The (111) surface of Nb5VMo4 (P4/mmm) was studied in ML-r²SCAN, where its adsorption energy of F by r2SCAN equals -2.17 eV.